Predictions of a model fitted to DFT for known or invented materials:

ML-HSE06 gives Si on N's site in AlN in P63/mmc (remark: further charges may be stable) a transition level below conduction band (0/-1) of 2.7 eV.
ML-r²SCAN with HSE06 band edges predicts that a Nb_Te center in Nb₂BaTeO₈ in #187 (remark: further charges may be stable) has a transition level below conduction band (0/-1) of 0.5 eV.
ML-HSE06 predicts that C on As's site in YSi3As5 in P212121 (remark: further charges may be stable) has a transition level below conduction band (0/-1) of 1.1 eV.
ML-r²SCAN+rVV10 with HSE06 band edges predicts that a V_Se center in AlAgTeSe in #9 (remark: further charges may be stable) has a transition level below conduction band (0/-1) of 0.6 eV.
ML-r²SCAN with HSE06 band edges gives a C_As center in ZnGeAsP in #9 (remark: further charges may be stable) a transition level below conduction band (0/-1) of 1.6 eV.
ML-r²SCAN with HSE06 band edges gives C on Bi's site in ZrCoBi in F-43m (remark: further charges may be stable) a transition level below conduction band (0/-1) of 0.7 eV.
ML-r²SCAN+rVV10 with HSE06 band edges gives an In_As center in SnCdAsP in #24 (remark: further charges may be stable) a transition level below conduction band (0/-1) of 0.1 eV.
ML-HSE06 gives a P_Te center in GdNaTe₄ in #125 (remark: further charges may be stable) a transition level below conduction band (0/-1) of 0.7 eV.
ML-r²SCAN with HSE06 band edges predicts that a Br_Se center in Pt₃Ta₂Se₈ in #55 (remark: further charges may be stable) has a transition level below conduction band (0/-1) of 0.0 eV.
ML-r²SCAN with HSE06 band edges gives an As_S center in iridium disulphide in #62 (remark: further charges may be stable) a transition level below conduction band (0/-1) of 1.1 eV.
ML-r²SCAN+rVV10 with HSE06 band edges predicts that a V_H center in S₇H₁₀Al₃FAsO₁₂P₃ in #2 (remark: further charges may be stable) has a transition level below conduction band (0/-1) of 2.4 eV.